Estimated by a model fitted to DFT

| crystal | method | remark | work of separation per unit area [J m-2] |
|---|---|---|---|
| A15 Nb3Te(110)/cubic LiZn(110) stack | surrogate r²SCAN+rVV10 | - | 2.96 |
| orthorhombic Ag3Sn(001)/tetragonal Ti5Te4(110) stack | surrogate r²SCAN+rVV10 | - | 0.8 |
| hexagonal Pt2B(10-10)/δ-Ni2Si(001) stack | surrogate r²SCAN+rVV10 | - | 3.46 |
| CdSb-type ZnAs(100)/orthorhombic MoO3(100) stack | surrogate r²SCAN+rVV10 | - | 0.46 |
| trigonal Ta2C(0001)/cubic GaP(100) stack | surrogate r²SCAN+rVV10 | this method failed a lab check: work of separation | 3.45 |
| cubic AuZn(110)/cubic RbI(110) stack | surrogate r²SCAN+rVV10 | this method failed a lab check: work of separation | 0.41 |
| monoclinic In2Ge2O7(010)/monoclinic Zn2V2O7(021) stack | surrogate r²SCAN+rVV10 | - | 0.45 |
| trigonal Rb2PtC2(10-10)/rhombohedral BaSnF6(10-10) stack | surrogate r²SCAN+rVV10 | - | 0.42 |